Surrogate-model predictions for materials that may not exist (not simulated directly).

[ML-r²SCAN] O2 Ru5(100) surface (C2/c): E_ads(H) from r2SCAN = -0.66 eV
[ML-RPBE] As4 Cd1 Hg1(100) surface (F222): energy of adsorption of OH (GGA-RPBE) = 0.31 eV